Output of a DFT surrogate for real and hypothetical materials (not first-principles results)

Crystal & Space group & Theory & Shear modulus [GPa] \\
\hline
K$_{3}$Bi$_{5}$(PO$_{4}$)$_{6}$ & #15 & ML-DFT (r2SCAN) & 35.2 \\
Ge$_{6}$H$_{6}$N$_{2}$O$_{4}$S & #4 & ML-r²SCAN+rVV10 & 10.8 \\
Al5Cr2Rh2F & P4/mmm & ML-DFT (r2SCAN) & 75 \\
La$_{2}$Pd$_{4}$GeSb$_{3}$ & #115 & ML-DFT (r2SCAN) & 28.2 \\
HfPd$_{2}$Ag$_{3}$ & #129 & ML-DFT (r2SCAN) & 43.7 \\
La$_{2}$YCBi & #123 & ML-DFT (r2SCAN) & 41.5 \\
NbWMo$_{2}$ & #225 & ML-DFT (r2SCAN) & 115 \\
W$_{2}$Te$_{3}$ & #2 & ML-r²SCAN+rVV10 & 29.1 \\
Ca6Ga3Si8N18 & P1 & ML-DFT (r2SCAN) & 85 \\
Mg7Co5Pt4Rh4 & P4/mmm & ML-DFT (r2SCAN) & 66 \\
LiMo$_{3}$O(PO$_{4}$)$_{3}$ & #11 & ML-r²SCAN+U & 41.9 \\
Tl4Te3Se & I4/mcm & ML-r²SCAN+rVV10 & 15.3 \\
TlPbBr$_{3}$ & #161 & ML-r²SCAN+rVV10 & 5.0 \\
Ag$_{2}$MgGeTe$_{4}$ & #121 & ML-r²SCAN+rVV10 & 12.9 \\
NaCoTi3O8 & Cm & ML-r²SCAN+U & 67 \\
Ba3Mn2 & R-3 & ML-DFT (r2SCAN) & 7.1 \\